ML estimates for possibly hypothetical materials

When the (20-1) surface of ThZrZn10Cu2 (C2/m) is calculated with ML-BEEF-vdW, on RPBE's structures, the ΔE_OOH* (BEEF-vdW) is 2.3 eV.
We ran ML-RPBE on the (10-1) surface of Lu5Ir2 (C2/c) and found that its N adsorption energy (RPBE) is -2.0 eV.